Neural-network predictions for possibly hypothetical materials (not simulated directly)

We ran ML-r²SCAN on the (010) face of TaSnO4 (C2/m) (from the bulk band edges) and found that its ionization potential is 5.9 eV.

We ran ML-r²SCAN on the (11-2) face of Sr2(O2)F2 (C2/m) (from the bulk band edges) and found that its ionization potential is 4.8 eV.

When the (11-20) face of In4Al2S9 (P63cm) (from the bulk band edges) is calculated with ML-HSE, the ionization potential is 6.9 eV.

We ran ML-r2SCAN+U on the (001) face of AlSb(AsO4)2 (P21/m) (from the bulk band edges) and found that its ionization potential is 7.0 eV.

We ran ML-HSE on the (10-12) face of Ra4LuU4BrO17 (P-62c) (from the bulk band edges) and found that its ionization potential is 6.3 eV.

When the (001) face of Dy2ZrS5 (Pnma) (from the bulk band edges) is calculated with ML-HSE (remark: 4f levels left out), the ionization potential is 6.7 eV.

We ran ML-HSE on the (20-1) surface of BaCF (C2/m) (from the bulk band edges) and found that its ionization potential is 5.9 eV.

When the (100) surface of Sr2SiTe2S2 (P21/m) (from the bulk band edges) is calculated with ML-r2SCAN+rVV10, the ionization potential is 4.6 eV.

When the (130) face of SmScS3 (Cmcm) (from the bulk band edges) is calculated with ML-HSE (remark: 4f levels left out), the ionization potential is 5.3 eV.

We ran ML-r²SCAN on the (101) face of GdSc15O24 (Cm) (from the bulk band edges) and found that its ionization potential is 6.4 eV.

When the (110) face of RbMgNbO4 (Pna21) (from the bulk band edges) is calculated with ML-HSE, the ionization potential is 7.4 eV.

We ran ML-r²SCAN on the (10-10) face of LiInO2 (lithium indate) (P63/mmc) (from the bulk band edges) and found that its ionization potential is 6.3 eV.

When the (110) face of Ca6BiSbP2 (Fdd2) (from the bulk band edges) is calculated with ML-r2SCAN+rVV10, the ionization potential is 3.3 eV.

We ran ML-r²SCAN on the (001) face of ZnAlF5 (C2/c) (from the bulk band edges) and found that its ionization potential is 10.0 eV.

We ran ML-HSE on the (0001) surface of Sb2SeTe2 (R-3m) (from the bulk band edges) and found that its ionization potential is 4.8 eV.

We ran ML-r²SCAN on the (100) face of RaSrTa2O7 (Immm) (from the bulk band edges) and found that its ionization potential is 5.2 eV.

We ran ML-HSE on the (10-1) surface of CdBi2O4 (C2/c) (from the bulk band edges) and found that its ionization potential is 6.0 eV.

We ran ML-r²SCAN on the (100) face of HgNbF6 (Fm-3m) (from the bulk band edges) and found that its ionization potential is 6.3 eV.

We ran ML-r²SCAN on the (010) surface of MgGaAlS4 (Imma) (from the bulk band edges) and found that its ionization potential is 6.6 eV.

We ran ML-HSE on the (30-1) face of Cu2B2SeTe3 (C2) (from the bulk band edges) and found that its ionization potential is 5.0 eV.

When the (110) face of BaTeO3 (barium tellurite) (Pm-3m) (from the bulk band edges) is calculated with ML-HSE, the ionization potential is 5.0 eV.

We ran ML-HSE on the (001) face of LiBa2InTe4 (I-42m) (from the bulk band edges) and found that its ionization potential is 5.0 eV.

We ran ML-HSE on the (100) face of AgBaF5 (C2/c) (from the bulk band edges) and found that its ionization potential is 8.8 eV.

We ran ML-HSE on the (110) face of Ba2YNbO6 (barium yttrium niobate) (Fm-3m) (from the bulk band edges) and found that its ionization potential is 6.6 eV.

We ran ML-HSE on the (010) face of ZnGeSiO5 (P-1) (from the bulk band edges) and found that its ionization potential is 8.9 eV.

We ran ML-HSE on the (001) face of Se2GeO5 (P-1) (from the bulk band edges) and found that its ionization potential is 7.0 eV.

We ran ML-HSE on the (10-2) face of C4H4N4O2Zn (P21/c) (from the bulk band edges) and found that its ionization potential is 8.0 eV.

When the (100) surface of GeSi7 (P-43m) (from the bulk band edges) is calculated with ML-HSE, the ionization potential is 5.2 eV.

When the (010) face of Al2H3 (Pmn21) (from the bulk band edges) is calculated with ML-r²SCAN, the ionization potential is 5.3 eV.

When the (102) face of Li2ZnSiS4 (Pmn21) (from the bulk band edges) is calculated with ML-HSE, the ionization potential is 6.7 eV.

When the (31-1) face of C6H10ClN3 (C2/c) (from the bulk band edges) is calculated with ML-HSE, the ionization potential is 6.6 eV.

We ran ML-r²SCAN on the (110) surface of Li4SrN2 (I41/amd) (from the bulk band edges) and found that its ionization potential is 2.7 eV.